Properties predicted by machine learning (not first-principles results):

ML-r²SCAN run on neodymium magnesium oxide NdMg₂O₄ (No. 12) finished: ΔEf = -2.91 eV per atom